# Output of a DFT surrogate for materials that may not exist (not first-principles results)

| compound | space group | case | functional | remark | result |
|---|---|---|---|---|---|
| monoclinic Zr6C3N2 | C2/m | - | ML-r²SCAN | without LO-TO splitting | highest zone-center phonon frequency 634 cm-1 |
| tetragonal BaPd4Sn2Si2(001) surface | P4/mmm | - | ML-r²SCAN | - | work function 1.64 eV |
| Fe0.53Co0.24B0.23 glass | - | - | ML-r²SCAN | a learned potential made the glass; the modulus is about 15% above a fully relaxed glass's | Young's modulus 185 GPa |
| cubic Nb6RuIr | Pm-3 | - | ML-r²SCAN | - | estimated band gap 0.00 eV |
| W(110)/SnO2(110) (rutile structure) | - | - | ML-r²SCAN+rVV10 with HSE06 band edges | - | electron barrier -0.35 eV |
| LaZnSiN | P4/nmm | (100) surface | ML-r²SCAN | - | work function 3.13 eV |
| tetragonal La24Co11BiIr2Rh | P4/nmm | - | ML-r²SCAN+rVV10 | - | estimated band gap 0.00 eV |
| rhombohedral tantalum diselenide | R3m | selenium hopping between interstitial positions, path: the easiest | ML-r²SCAN+rVV10 on a learned potential's paths | - | migration barrier 0.36 eV |
| GdSi in contact with ZnS(001) | - | - | ML-r²SCAN | - | interface energy -1.07 J/m² |
| orthorhombic Ba5LaSi6(110) surface | Pnma | - | ML-r²SCAN | - | work function 2.40 eV |
| rhombohedral MgCd4O5 | R-3m | - | ML-r²SCAN | - | mean electron effective mass 0.185 m_e |
| ScB12(111) deposited on rhombohedral Al2O3(01-12) | - | - | ML-r²SCAN+rVV10 | this method failed a lab check | work of separation 2.03 J/m² |
| NdGaO3(100)/Si2CN4(100) heterostructure | - | - | ML-r²SCAN+rVV10 with HSE06 band edges | 4f levels left out | valence offset (film less substrate) -1.12 eV |
| NaCl(100)/BaSnO3(100) heterostructure, coincidence cell 2 | - | - | ML-r²SCAN+rVV10 with HSE06 band edges | - | valence offset (film less substrate) -0.49 eV |
| ML HfS2/Ti(0001) interface | - | - | ML-r²SCAN+rVV10 | - | unrelaxed work of separation 3.16 J/m² |
| monoclinic CaO2Cl2·Na2O | P21/m | - | ML-r²SCAN+rVV10 | - | formation energy -1.90 eV/atom |
| orthorhombic Mg2SnSeSCl4 | Pmm2 | - | ML-HSE06 | - | estimated band gap 1.83 eV |
| SrxCa1−xTiO3 (x = 0.5)/KxNa1−xTaO3 (x = 0.5) heterojunction grown on La0.5Bi0.5GaO3(001) | - | - | an ML model of a dielectric-dependent hybrid+SOC | this method failed a lab check | electron barrier from the first layer into the second -0.02 eV |
| tetragonal Y6Ir12Ga2Al3Ni | P4/mmm | - | ML-r²SCAN | - | estimated band gap 0.00 eV |
| film of CuAl2(211) on BaTe2(100) | - | - | ML-r²SCAN+rVV10 with HSE06 band edges | this method failed a lab check | electron barrier 0.91 eV |
| rhombohedral KAcSeS | R3m | - | ML-HSE06 | - | estimated band gap 3.42 eV |
| ScMg2Ni9 | R-3m | (12-32) surface | ML-r²SCAN | - | surface energy 2.05 J/m2 |
| orthorhombic Ga7IrS9 | Aem2 | - | ML-HSE06+D3 | - | estimated band gap 2.33 eV |
| triclinic Hf12O23 | P1 | - | ML-r²SCAN+U | - | mean linear thermal expansion at 300 K 6.9 ppm/K |